Estimates for ideal, clean interfaces

I4/mcm Co2B(110) on C2/m NbAs2(10-1) / estimated r²SCAN+rVV10 / work of separation: 3.44 J/m²
R$\bar{3}$m KLuS$_{2}$(10$\bar{1}$4) on top of P6$_{3}$/m Si$_{3}$N$_{4}$(10$\bar{1}$0) / estimated r²SCAN+rVV10 / work of separation: 1.37 J/m²
Fm-3m ScSb(100) on Fm-3m LaP(100) / estimated r²SCAN+rVV10 (remark: this method failed a lab check: work of separation) / work of separation: 1.55 J/m²
P6/mmm FeSn(20$\bar{2}$1) on top of I4/mmm Sr$_{4}$P$_{2}$O(110) / estimated r²SCAN+rVV10 (remark: this method failed a lab check: work of separation) / work of separation: 0.85 J/m²